Estimated by a model fitted to DFT

Within ML-r2SCAN+rVV10, Pm-3m YAg(110) on P42/mnm MoO2(100) is found to have a work of separation of 2.77 J/m².
CrSi2-type TaGe$_{2}$(0001) deposited on hexagonal TiB$_{2}$(10$\bar{1}$1) was studied in ML-r2SCAN+rVV10, where its work of separation equals 3.38 J/m².
orthorhombic CsO(011) deposited on loellingite FeAs$_{2}$(010) was studied in ML-r2SCAN+rVV10, where its work of separation equals 0.4 J/m².
Within ML-r2SCAN+rVV10, rock-salt ThGe(100) deposited on 3R-CuCrO$_{2}$(1$\bar{1}$02) (remark: this method failed a lab check: work of separation) is found to have a work of separation of 1.46 J/m².